| Crystal | Functional | Remark | Schottky barrier to the conduction band [eV] |
|---|---|---|---|
| 1L α-In₂Se₃ (octahedral In down) on an Ag(110) electrode | ML-r2SCAN+rVV10 with HSE06 band edges | this method failed a lab check | -0.57 |
| 1L Sb₂Te₃ on a Sb(0001) electrode | ML-r2SCAN+rVV10 with HSE06 band edges | this method failed a lab check | -0.22 |
| 1L SnS₂ on a RhTe₂ electrode | ML-r2SCAN+rVV10 with HSE06 band edges | this method failed a lab check | 0.29 |
| 1L SnSe₂ on a Cd(101̄0) electrode | ML-r2SCAN+rVV10 with HSE06 band edges | this method failed a lab check | 0.03 |
| 1L HfSe₂ on a Sn(100) electrode | ML-r2SCAN+rVV10 with HSE06 band edges | this method failed a lab check | 0.23 |
| 1L WSe₂ on an Ag(100) electrode | ML-r2SCAN+rVV10 with HSE06 band edges | this method failed a lab check | 0.59 |
| 1L GaS on a NiSi₂(110) electrode | ML-r2SCAN+rVV10 with HSE06 band edges | this method failed a lab check | 1.08 |
| monolayer PtS2 on Zn(10-10) | ML-r2SCAN+rVV10 with HSE06 band edges | this method failed a lab check | 0.78 |